Machine-learning estimates, not calculations

Crystal & Space group & Case & Functional & Remark & Result \\
\hline
monoclinic ZrO2 & P21/c & Sb_Zr substitution paired with Ta at a Zr site & ML-HSE06 & - & binding energy (positive if they attract) (Sb_Zr(+1) + Ta_Zr(+1) → Sb_Zr–Ta_Zr(+2)) -0.08 eV \\
zinc-blende SiGe & - & Bi_Ge-Bi_Ge pair, an ordered alloy & ML-HSE06 & - & neutral binding energy -0.12 eV \\
Hf0.5Zr0.5O2 in hafnia's polar orthorhombic form, with Hf and Zr in alternate (001) planes & - & Ca on Zr's site next to N on O's site & ML-HSE06 & - & pair binding energy for a Fermi level at the conduction band's bottom -0.63 eV \\
alpha-quartz SiO2 & P3221 & Si on O's site next to a vacancy of Si & surrogate HSE06 & - & binding energy in the neutral charge state 9.44 eV \\
α-Al2O3 & - & S on O's site next to Sn on Al's site & surrogate HSE06 & shallow levels aren't counted & transition level for +1/-1 relative to the VBM 5.74 eV \\
ferroelectric orthorhombic HfO2 & - & carbon atom occupying an oxygen site next to manganese in place of one hafnium atom & ML-predicted HSE06 & shallow levels aren't counted & thermodynamic -4/-5 level above the valence band 5.33 eV \\
ZnO & - & I_int^-1, wurtzite & ML-predicted r2SCAN & - & diffusion barrier 0.9 eV \\
wurtzite AlN & - & Ni on Al's site next to interstitial Li & surrogate HSE06 & shallow levels aren't counted & ε(+1/0) − E_V 0.77 eV \\
rutile GeO2 & - & interstitial Cl beside a S_O substitution & estimated HSE06 & - & binding energy evaluated at the conduction band's bottom 0.41 eV \\
SiC & P63mc & F_Si–V_Si complex in charge state +1, 4H & surrogate HSE06 & - & diffusion barrier 6.97 eV \\
hexagonal La2O3 & P-3m1 & nearest-neighbor pair of Ti at a La site and an Al_La substitution & ML-estimated HSE06 & shallow levels aren't counted & +2/+1 level, VBM-referenced 0.55 eV \\
wurtzite GaN & - & As_N-C_i pair & ML-estimated HSE06 & shallow levels aren't counted & location of ε(+1/0) above the valence band edge 1.99 eV \\
cubic BN & - & iron in place of one boron atom paired with a potassium atom at an interstitial site & estimated HSE06 & - & binding energy (positive if they attract) (Fe_B(-1) + K_i(+1) + e⁻ → Fe_B–K_i(-1)) 1.54 eV \\
diamond-cubic Ge & Fd-3m & F_i-Mn_i pair & ML-estimated HSE06 & - & complex binding energy, F_i(-1) + Mn_i(+1) → F_i–Mn_i(0) 0.76 eV \\
orthorhombic Si2N2O & - & Na_Si substitution paired with an O atom occupying a N site & ML-estimated HSE06 & - & complex binding energy, Na_Si(-1) + O_N(+1) → Na_Si–O_N(0) 2.78 eV \\